# A fitted model's guesses for known or invented materials (not first-principles results)

With ML-r²SCAN, we obtain for Mg2Sc6InNi3Rh2Au2 (space group P3) a bulk modulus of 108 GPa.
Calculations on Hf3Ru2Pd (space group P4/mmm) with ML-r²SCAN yield a bulk modulus of 190 GPa.
Calculations on ordered Sr0.375Ca0.625PtO3 (space group Pmc21) with ML-r²SCAN+U yield a bulk modulus of 147 GPa.
With ML-r²SCAN, we obtain for Bi3PSe3 (space group P21/m) a bulk modulus of 25.9 GPa.
With ML-r²SCAN+rVV10, we obtain for K3PO4 (space group P63) a bulk modulus of 41.7 GPa.
Calculations on CdIr2S4 (space group Fd-3m) with ML-r²SCAN yield a bulk modulus of 119 GPa.
With ML-r²SCAN, we obtain for Nb3Rh2Pd (space group P4/mmm) a bulk modulus of 224 GPa.
With ML-r²SCAN+rVV10, we obtain for ScMg5 (space group Cmmm) a bulk modulus of 43.5 GPa.
With ML-r²SCAN, we obtain for SnMn15Th8 (space group P-42m) a bulk modulus of 63 GPa.
With ML-r²SCAN, we obtain for ScTi3Fe4 (space group Pmmm) a bulk modulus of 123 GPa.
Calculations on CsHf6Zr3Fe12 (space group P31m) with ML-GGA-PBEsol yield a bulk modulus of 95 GPa.
Calculations on CaV(PO4)2 (space group C2/m) with ML-r²SCAN+U yield a bulk modulus of 82 GPa.
With ML-r²SCAN, we obtain for KBa2HfTaO7 (space group P4/mmm) a bulk modulus of 119 GPa.
Calculations on W2Ir9Pt (space group P4/mmm) with ML-r²SCAN yield a bulk modulus of 362 GPa.
Calculations on V2SiB2 (space group P3m1) with ML-r²SCAN yield a bulk modulus of 228 GPa.
With ML-r²SCAN, we obtain for ordered Sr0.5Ca0.5NiGa (space group P-3m1) a bulk modulus of 57 GPa.
With ML-r²SCAN, we obtain for MnNiPd (space group Pmmn) a bulk modulus of 158 GPa.
Calculations on Hf4Bi3Te (space group Pmmn) with ML-r²SCAN yield a bulk modulus of 39.4 GPa.
With ML-r²SCAN+rVV10, we obtain for ordered K2MnCr2Te1.5Se4.5 (space group C2/m) a bulk modulus of 41.8 GPa.
With ML-r²SCAN, we obtain for LaDyAlGaSe6 (space group P63/mmc) a bulk modulus of 45.5 GPa.
With ML-r²SCAN, we obtain for Ba5B4WO14 (space group P4/mnc) a bulk modulus of 71 GPa.
With ML-r²SCAN, we obtain for CaRh2Y2 (space group P4/nmm) a bulk modulus of 71 GPa.
Calculations on Ni4FeGa5 (space group P4/mmm) with ML-r²SCAN yield a bulk modulus of 165 GPa.
With ML-r²SCAN, we obtain for defect chalcopyrite ZnAl2Te4 a bulk modulus of 34.2 GPa.